Estimates, from a fitted model

For each compound: ML-estimated static dielectric constant ε_s; ML-estimated melting point [kelvins]
Rb3ErSi3H2O10: 6.9 1269
HTa0.53Nb0.47O3: 41.2 1248
Li4H3ClO3: 4.90 774
Hg2CuI4: 10.4 593
Mn5Tl4O12: 22.3 1368
Ca2LiReS6: 13.3 1209
Ge3Ho0.8Bi3.2O12: 21.5 1406
Li2ScAu2F11: 5.7 715
Ba0.76Eu0.24TiO3: 243 1886
orthorhombic Na3InP4PbO14 (P2_12_12_1): 12.2 1204
GeCuSe2: 13.3 911
Ti0.235Nd0.015Zr0.25Hf0.25Sn0.25S2: 37.8 1330
La6In6As2Se6S9: 18.4 1367
Er0.99Sr0.01ZnO3: 14.7 1886
Gd2MgO4: 20.0 2325
Ba2YbNb0.92Ta0.08Ce0.018O6.036: 34.3 2528
PbSn0.9Ti0.1O3: 82 1427
Mg5V4O14.99S0.01: 9.0 1459
BaCaCdP2: 17.4 1468
orthorhombic HoCrSe3 (Pnma): 18.7 1574
SrHf0.56Ti0.44S3: 70 1647
BaSc2Se4: 16.8 1714
KTaS3: 39.1 1248
CsZnVO4: 7.9 1231
SrGaPO: 12.2 1618
Ba3LaV3O12: 12.2 1652
Ca2FeRuO5: 18.0 1722
YbLuCl6: 6.3 1069
ScCl3O9: 6.7 532
La2NiSnO6 (P21/c): 19.6 2186
Ba2Yb3S3Cl7: 9.6 1253
Ca0.2Sr0.8MnO3: 43.2 1771